Surrogate-model predictions for real and hypothetical materials (not simulated directly).

ML-r2SCAN+rVV10 gives Si22.5B11.4Ti2.9O53.7N9.5 glass (remark: a learned potential made the glass) a modulus of elasticity in tension of 69 GPa. ML-r2SCAN+rVV10 gives Si28.9B7.2La4O29.9N29.9 glass (remark: a learned potential made the glass) a modulus of elasticity in tension of 124 GPa.